Surrogate-model predictions

compound & system & functional & energy lowering upon pairing, Si_Hf(-1) + Na_i(+1) → Si_Hf–Na_i(0) [eV] \\
\hline
monoclinic HfO2 & Na interstitial beside a Si atom occupying a Hf site & ML-predicted HSE06 & 1.07 \\